## β-Al0.5In0.5GaO3/β-Al1.5Ga0.5O3, (−201) orientation, at the in-plane lattice constant of β-In0.25Ga1.75O3
an ML model of a dielectric-dependent hybrid with spin–orbit coupling results
remark: this method failed a lab check
conduction-band offset (β-Al1.5Ga0.5O3 minus β-Al0.5In0.5GaO3): 0.95 eV

## NaTaO3/BaHf0.25Ti0.75O3, (001) orientation, at the in-plane lattice constant of KNbO3
an ML model of a dielectric-dependent hybrid with spin–orbit coupling results
remark: this method failed a lab check
conduction-band offset (BaHf0.25Ti0.75O3 minus NaTaO3): -0.46 eV